Predictions of a model fitted to DFT (not simulated directly).

When Al2SiS (I-42d) is calculated with ML-r²SCAN, the electronic permittivity by r2SCAN is 8.6.
When Al15C8SbS8 (C2) is calculated with ML-HSEsol, the electronic permittivity is 6.62.
We ran ML-r2SCAN and r2SCAN+rVV10 on C2H2SrO4 (P43212) and found that its electronic permittivity is 2.49.
When Ag2ZnGeTeS3 (Cm) is calculated with ML-r²SCAN, the electronic permittivity by r2SCAN is 7.83.
When In4PH4I5 (P-4) is calculated with ML-HSE, the electronic permittivity is 5.82.
When the lithium mercury aluminum telluride LiHg2AlTe4 (Pmn21) is calculated with ML-r2SCAN and r2SCAN+rVV10, the electronic permittivity is 8.1.
We ran ML-r²SCAN on CaB2O4(I) and found that its electronic permittivity is 2.71.
When La3Al8BP12 (P1) is calculated with ML-r²SCAN, the electronic permittivity by r2SCAN is 9.6.
We ran ML-HSE on Rb5La4Si4O16F (I-4) and found that its electronic permittivity is 3.02.
When LiZnVO4 (I-4) is calculated with ML-r²SCAN, the electronic permittivity by r2SCAN is 3.35.
We ran ML-HSE on the cesium lithium vanadium sulfide Cs2LiVS4 (Fddd) and found that its electronic permittivity is 3.56.
We ran ML-GGA-PBEsol on Ba2Ra6Co4BiB3O20 (C2/c) and found that its electronic permittivity is 5.45.
When C13H14BrNO (P21) is calculated with ML-r²SCAN, the electronic permittivity is 2.84.
We ran ML-r2SCAN0 on the magnesium tungsten oxide MgWO4 (C2/m) and found that its electronic permittivity is 2.83.
When Ac2GeWO8 (I-4) is calculated with ML-r²SCAN, the electronic permittivity is 3.93.
We ran ML-r²SCAN on RbVOF4 (P-43m) and found that its electronic permittivity by r2SCAN is 2.21.
When ordered In0.25Al0.75Sb (P21) is calculated with ML-HSE, the electronic permittivity is 10.6.
We ran ML-HSE on ZnSc2GeO6 (P-1) and found that its electronic permittivity is 3.66.
When KVO2(SO4)·3H2O (P21) is calculated with ML-r²SCAN, the electronic permittivity by r2SCAN is 2.69.
We ran ML-r2SCAN and r2SCAN+rVV10 on the barium indium arsenide BaIn2As2 (P2/m) and found that its electronic permittivity is 12.1.
We ran ML-r²SCAN on Be2Al8SiO16 (R3m) and found that its electronic permittivity is 2.93.
We ran ML-r²SCAN on Zn2Cd2GeSb6N2 (I-4) and found that its electronic permittivity by r2SCAN is 17.5.
When AlCuSiB6Se5 (P-1) is calculated with ML-HSE, the electronic permittivity is 6.43.
We ran ML-HSE on BaGeB2Se6 (P1) and found that its electronic permittivity is 6.54.